Estimated by a model fitted to DFT

* hexagonal MnSb(10-10)/monoclinic BiScO3(010) junction: ML-r2SCAN+rVV10 (remark: this method failed a lab check: work of separation) separation work 1.21 J m⁻²
* Imma BaAg2(121) on P4/nmm TaMoN(001): ML-r2SCAN+rVV10 separation work 1.16 J m⁻²
* P63/mmc Tl(10-11) on Cmcm Hf3AlN(010): ML-r2SCAN+rVV10 separation work 2.37 J m⁻²
* cubic VH2(110)/cubic HfO2(111) junction: ML-r2SCAN+rVV10 (remark: this method failed a lab check: work of separation) separation work 1.69 J m⁻²
* Aem2 Ta3S2(010) on I4/m Nb5Te4(110): ML-r2SCAN+rVV10 separation work 0.63 J m⁻²
* cubic Rh(110)/tetragonal HgCdTe2(112) [zincblende (110)] junction: ML-r2SCAN+rVV10 (remark: this method failed a lab check: work of separation) separation work 2.4 J m⁻²
* tetragonal HfSiS(001)/hexagonal Mg(0001) junction: ML-r2SCAN+rVV10 separation work 0.59 J m⁻²
* tetragonal BaSrTi2O6(100) [perovskite (110)]/orthorhombic LaInO3(100) junction: ML-r2SCAN+rVV10 separation work 2.54 J m⁻²
* orthorhombic FeAl6(100)/hexagonal C(0001) junction: ML-r2SCAN+rVV10 separation work 0.29 J m⁻²
* Immm Ti3B4(001) on I4/mmm Hf3Te2(001): ML-r2SCAN+rVV10 separation work 1.38 J m⁻²
* cubic TiRe(110)/tetragonal Ta5Si3(110) junction: ML-r2SCAN+rVV10 separation work 5.27 J m⁻²
* cubic PbTiO3(110)/trigonal MgAl2C2(10-11) junction: ML-r2SCAN+rVV10 separation work 1.8 J m⁻²
* cubic LiZnN(110)/cubic Ge(111) junction: ML-r2SCAN+rVV10 separation work 1.56 J m⁻²
* P-6m2 TaN(11-20) on P63mc ZnS(0001)A: ML-r2SCAN+rVV10 (remark: this method failed a lab check: work of separation) separation work 1.65 J m⁻²
* Ag(111)/HfSiO4(101) (zircon type) interface: ML-r2SCAN+rVV10 (remark: this method failed a lab check: a work of adhesion's change between two substrates) ideal work of separation (W_sep) 0.94 J m⁻²
* cubic VIr3(100)/cubic TiRu(111) junction: ML-r2SCAN+rVV10 separation work 5.45 J m⁻²
* orthorhombic V6Si5(010)/orthorhombic SrV2O6(001) junction: ML-r2SCAN+rVV10 (remark: this method failed a lab check: work of separation) separation work 1.79 J m⁻²
* I-43d Y2C3(110) on I4/mmm ZrAl3(101): ML-r2SCAN+rVV10 separation work 2.4 J m⁻²
* cubic RuAl(100)/orthorhombic MoO3(100) junction: ML-r2SCAN+rVV10 (remark: this method failed a lab check: work of separation) separation work 2.05 J m⁻²
* hexagonal NdGa2(0001)/rhombohedral BaB2O4(11-20) junction: ML-r2SCAN+rVV10 (remark: this method failed a lab check: work of separation) separation work 1.19 J m⁻²
* In(101) on AlF3(10−10) (rhombohedral trifluoride structure): ML-r2SCAN+rVV10 (remark: this method failed a lab check: a work of adhesion's change between two substrates) ideal work of separation (W_sep) 0.2 J m⁻²
* P63/mmc Ti3SiC2(0001) on Pnma BaI2(001): ML-r2SCAN+rVV10 (remark: this method failed a lab check: work of separation) separation work 1.05 J m⁻²
* cubic YP(100)/orthorhombic NiGe(101) junction: ML-r2SCAN+rVV10 separation work 2.06 J m⁻²
* cubic V(110)/trigonal Mg3Nb6O11(10-10) junction: ML-r2SCAN+rVV10 (remark: this method failed a lab check: work of separation) separation work 3.06 J m⁻²
* cubic Au(100)/monoclinic Sr2Ru3O10(10-1) junction: ML-r2SCAN+rVV10 separation work 1.06 J m⁻²
* tetragonal Ti4O5(101)/cubic PbSe(110) junction: ML-r2SCAN+rVV10 (remark: this method failed a lab check: work of separation) separation work 1.66 J m⁻²
* orthorhombic YGe3(010)/tetragonal TiAl(101) junction: ML-r2SCAN+rVV10 separation work 3.44 J m⁻²
* hexagonal YCu5(11-21)/rhombohedral AgScO2(01-12) junction: ML-r2SCAN+rVV10 (remark: this method failed a lab check: work of separation) separation work 2.06 J m⁻²
* hexagonal LaSeF(10-10)/tetragonal BiOI(001) junction: ML-r2SCAN+rVV10 separation work 0.16 J m⁻²
* tetragonal Sr2TiO4(001)/cubic AlSb(100) junction: ML-r2SCAN+rVV10 separation work 1.12 J m⁻²
* hexagonal Nd(0001)/rhombohedral BiI3(0001) junction: ML-r2SCAN+rVV10 (remark: this method failed a lab check: work of separation) separation work 1.33 J m⁻²
* rhombohedral LaAlO3(0001)/trigonal La2O2Se(0001) junction: ML-r2SCAN+rVV10 separation work 0.93 J m⁻²